Estimates, from a fitted model

Columns: ML-estimated thermal conductivity λ [W/(m K)]; ML-estimated shear modulus [GPa]
Ce<sub>0.1</sub>Zr<sub>1.9</sub>Sb is 4.29 52
GdSbSe<sub>2</sub>O is 1.49 28
Ga<sub>1.78</sub>Lu<sub>0.22</sub>Si<sub>2</sub>O<sub>7</sub> is 4.98 61
KTaS<sub>3</sub> is 1.25 18
BrN<sub>0.9</sub>C<sub>0.1</sub> is 1.43 4.5
CuRh2Se3.8Te0.2 is 1.77 24
Cs<sub>2</sub>SeF<sub>6</sub> is 0.69 6.6
SrTlAgBr<sub>4</sub> is 0.325 9